Estimated by a model fitted to DFT

zinc-blende GaSb, Cu-Ga pair (Cu(i)–Ga(Sb)) / ML-estimated HSE / complex binding energy (positive means attraction) for Ga(Sb)^- + Cu(i)^+ -> (Ga(Sb)-Cu(i))^0 0.61 eV
diamond (C), Re-Mg pair (Re(C)–Mg(C)) / estimated HSE / complex binding energy (positive means attraction) for Mg(C)^- + Re(C)^2+ -> (Mg(C)-Re(C))^+ 5.86 eV
beta-Si3N4, Ba-B pair (Ba(Si)–B(Si)) / surrogate HSE / complex binding energy (positive means attraction) for B(Si)^- + Ba(Si)^0 -> (B(Si)-Ba(Si))^- 1.37 eV
wurtzite GaN in P6_3mc, Li-Ti pair (Li(i)–Ti(Ga)) / ML-estimated HSE / complex binding energy (positive means attraction) for Ti(Ga)^+ + Li(i)^+ -> (Ti(Ga)-Li(i))^2+ -0.38 eV
argutite (GeO2), Li-Cl pair (Li(i)–Cl(O)) / surrogate HSE / complex binding energy (positive means attraction) for Cl(O)^+ + Li(i)^+ -> (Cl(O)-Li(i))^2+ -0.23 eV
cubic Y2O3 in Ia-3, C on O's site next to N on O's site / surrogate HSE / complex binding energy (positive means attraction) for neutral pair from neutral constituents 2.51 eV
bixbyite In2O3 in Ia-3, Ca on In's site next to Li on In's site / ML-predicted HSE / complex binding energy (positive means attraction) for Ca(In)^- + Li(In)^0 -> (Ca(In)-Li(In))^- 0.73 eV
w-AlN, Li-O pair (Li(i)–O(N)) / ML-estimated HSE / complex binding energy (positive means attraction) for O(N)^+ + Li(i)^+ -> (O(N)-Li(i))^2+ -0.7 eV
4H-SiC in P6_3mc, Be-N pair (Be(i)–N(C)) / ML-estimated HSE / complex binding energy (positive means attraction) for N(C)^+ + Be(i)^0 + e⁻ -> (N(C)-Be(i))^0 0.42 eV
zircon-type ZrSiO4, Ni-Ge pair (Ni(i)–Ge(Zr)) / ML-predicted HSE / complex binding energy (positive means attraction) for Ge(Zr)^0 + Ni(i)^+ -> (Ge(Zr)-Ni(i))^+ 0.69 eV
A-type La2O3, P-Mo pair (P(O)–Mo(La)) / ML-predicted HSE / complex binding energy (positive means attraction) for Mo(La)^- + P(O)^- -> (Mo(La)-P(O))^2- 1.33 eV
h-BN, C-F pair (C(i)–F(N)) / surrogate HSE / complex binding energy (positive means attraction) for neutral pair from neutral constituents 4.8 eV
cubic InP in F-43m, Li-La pair (Li(In)–La(In)) / estimated HSE / complex binding energy (positive means attraction) for La(In)^0 + Li(In)^- -> (La(In)-Li(In))^- 0.22 eV
baddeleyite-type HfO2, Li-F pair (Li(Hf)–F(O)) / ML-estimated HSE / complex binding energy (positive means attraction) for F(O)^+ + Li(Hf)^- -> (F(O)-Li(Hf))^0 0.94 eV
InGaZnO4 in P2/m, Li-Ca pair (Li(Zn)–Ca(In)), an ordered alloy / ML-predicted HSE / complex binding energy (positive means attraction) for Ca(In)^0 + Li(Zn)^0 -> (Ca(In)-Li(Zn))^0 0.33 eV
alpha-Al2O3 in R-3c, Na on Al's site next to interstitial Cl / ML-estimated HSE / complex binding energy (positive means attraction) for Na(Al)^- + Cl(i)^+ -> (Na(Al)-Cl(i))^0 1.79 eV
diamond cubic Si in Fd-3m, In on Si's site next to Zn on Si's site / ML-estimated HSE / complex binding energy (positive means attraction) for neutral pair from neutral constituents 1.47 eV
CuAu-I ordered InGaAs2 in P-4m2, S-Mg pair (S(As)–Mg(Ga)), an ordered alloy / surrogate HSE / complex binding energy (positive means attraction) for neutral pair from neutral constituents 1.36 eV
antiferrodistortive SrTiO3, Ni-F pair (Ni(i)–F(i)) / estimated HSE / complex binding energy (positive means attraction) for neutral pair from neutral constituents 2.51 eV
beta-Ga2O3 in C2/m, Nb-Cd pair (Nb(Ga)–Cd(Ga)) / ML-estimated HSE / complex binding energy (positive means attraction) for Cd(Ga)^- + Nb(Ga)^2+ -> (Cd(Ga)-Nb(Ga))^+ 1.04 eV
alpha-quartz SiO2 in P3221, Sr on Si's site next to interstitial F / ML-predicted HSE / complex binding energy (positive means attraction) for Sr(Si)^0 + F(i)^- -> (Sr(Si)-F(i))^- 2.01 eV
zinc-blende GaAs in F-43m, Si-Ag pair (Si(Ga)–Ag(Ga)) / ML-predicted HSE / complex binding energy (positive means attraction) for neutral pair from neutral constituents 1.54 eV
zinc-blende SiGe in F-43m, Co-Sb pair (Co(i)–Sb(Si)), an ordered alloy / ML-predicted HSE / complex binding energy (positive means attraction) for Sb(Si)^+ + Co(i)^+ -> (Sb(Si)-Co(i))^2+ -0.35 eV
periclase (MgO), Mn-As pair (Mn(Mg)–As(O)) / ML-estimated HSE / complex binding energy (positive means attraction) for As(O)^+ + Mn(Mg)^2+ -> (As(O)-Mn(Mg))^3+ 0.48 eV
m-ZrO2, Mn-Fe pair (Mn(i)–Fe(i)) / ML-predicted HSE / complex binding energy (positive means attraction) for Fe(i)^+ + Mn(i)^+ -> (Fe(i)-Mn(i))^2+ 0.2 eV
2H-WSe2 in P6_3/mmc, Na-Cl pair (Na(i)–Cl(Se)) / surrogate HSE / complex binding energy (positive means attraction) for Fermi energy at mid-gap -0.36 eV
wurtzite ZnO in P63mc, Br on O's site next to N on O's site / ML-HSE / complex binding energy (positive means attraction) for Br(O)^+ + N(O)^- -> (Br(O)-N(O))^0 0.51 eV
cubic CeO2, vacancy-Cl pair (V(Ce)–Cl(O)) / ML-predicted HSE / complex binding energy (positive means attraction) for Cl(O)^+ + V(Ce)^0 -> (Cl(O)-V(Ce))^+ 2.1 eV
2H-MoS2, Mo-Ge pair (Mo(S)–Ge(Mo)) / ML-estimated HSE / complex binding energy (positive means attraction) for Ge(Mo)^- + Mo(S)^+ -> (Ge(Mo)-Mo(S))^0 1.41 eV